Estimates, from a fitted model

Columns: ML-estimated total thermal conductivity [W/(m K)]; ML-estimated melting temperature [kelvin]; ML-estimated atomic volume Ω [Å^3]
Pr3RhO6 (R-3), 2.17 2200 14.40
AgGa0.5B0.5Te2, 0.96 940 26.6
Mg2Ge0.17Si0.83, 4.24 1300 21.4
BaMgBeF<sub>6</sub>, 2.11 1100 12.79
SrSnS<sub>2</sub>, 1.36 1300 26.1
Zn<sub>0.999</sub>Tm<sub>0.001</sub>WO<sub>4</sub>, 2.99 1500 11.17
CsCaErF<sub>6</sub>, 1.41 1300 17.88
MnSbC, 13.3 1200 15.67
LiTaTeO6, 5.7 1500 11.31
Ca<sub>0.96</sub>Co<sub>0.04</sub>SiO<sub>3</sub> (R-3c, rhombohedral), 3.51 1700 12.91
MoOI<sub>4</sub>, 0.97 570 32.6
Sr<sub>8</sub>Ga<sub>31.9</sub>Si<sub>14.1</sub>, 13.5 870 20.6
Sr2Te2PbS, 0.62 1500 32.3
NaAsF<sub>4</sub>, 1.10 460 15.07
IOYb (P4/nmm, tetragonal), 2.65 1600 23.2
silver diboride (P2<sub>1</sub>/c, monoclinic), 42.0 1500 10.09
Eu<sub>4</sub>LuB<sub>3</sub>S<sub>10</sub>, 1.67 1400 21.8
CuCdS<sub>2</sub> (I-42d, tetragonal), 4.64 1200 20.8
NbC<sub>2</sub>S<sub>4</sub>, 3.55 740 21.6
Eu0.4Sr0.6Cu1.82Sb2, 10.1 1200 22.5
Mg<sub>0.71</sub>Be<sub>0.29</sub>Se, 3.99 1500 23.0
Li<sub>2</sub>ZrWO<sub>6</sub>, 3.40 1700 10.68
Li<sub>7</sub>Tl<sub>3</sub>S<sub>11</sub>, 1.30 820 21.5
Co8SbAs7, 10.9 1300 13.88
KAgV<sub>2</sub>O<sub>6</sub>, 1.17 920 15.00
Ca<sub>4</sub>ErBa<sub>3</sub>O<sub>10</sub>, 1.56 2000 16.43
Be0.06Zn0.94Se, 6.9 1700 22.3
Ba<sub>0.8</sub>Sr<sub>0.2</sub>F<sub>2</sub>, 3.14 1500 18.88
ScSbSe<sub>3</sub>, 1.33 1200 25.5
Nd<sub>2</sub>MoO<sub>6</sub>, 2.45 1900 14.02
LaCuRu<sub>4</sub>, 11.4 1700 16.66
Sm3AlO6, 2.77 2400 13.95